Estimated by a model fitted to DFT

Formula  Method  Remark  Work of separation [J/m²]
P4/nmm LaOCl(001) on C2/c V2Se9(110)  ML-r²SCAN+rVV10  -  0.2
rhombohedral Bi(0001)/tetragonal MnPt(110) stack  ML-r²SCAN+rVV10  -  1.4
cubic BaSnO3(100)/cubic Ca3PN(100) stack  ML-r²SCAN+rVV10  -  2.4
Pt(001) on W-ended WC(0001) (tungsten carbide structure)  ML-r²SCAN+rVV10  this method has passed no lab check, and failed one on pairs that react  6